Machine-learning estimates for possibly hypothetical materials (not simulated directly).

When YSc(AsO4)2 (I-4m2) is calculated with ML-r2SCAN, the vibrational free energy (600 K) is -31 meV/atom.

We ran ML-r2SCAN+U+rVV10 on InSrVF6 (P1) and found that its vibrational free energy (600 K) is -128 meV/atom.